Surrogate-model predictions

Formula & Symmetry & System & Method & Result \\
\hline
α-quartz O$_{2}$Si & P3$_{2}$21 & vanadium hopping between interstitial positions, 1+ charge state & estimated HSE06 hybrid DFT & migration barrier 0.89 eV \\
zircon-type HfO$_{4}$Si & - & Re–vacancy complex (ReSi–VHf) & ML-estimated HSE06 hybrid DFT & E$_{b}$ ($\mathrm{Re_{Si}}^{×}$ + $\mathrm{Va_{Hf}}$′′′′ -> ($\mathrm{Re_{Si}}$-$\mathrm{Va_{Hf}}$)′′′′, > 0 is attractive) 0.75 eV \\
polar orthorhombic HfO$_{2}$ & Pca2$_{1}$ & diffusion of Hf-site Re via Hf vacancies, 1- charge state & estimated r2SCAN meta-GGA & migration barrier 3.07 eV \\
wurtzite AlN & - & Ge–C complex ($\mathrm{Ge_{Al}}$–$\mathrm{C_{i}}$) & ML-predicted HSE06 hybrid DFT & E$_{b}$ (Fermi level at the valence band maximum, > 0 is attractive) -2.65 eV \\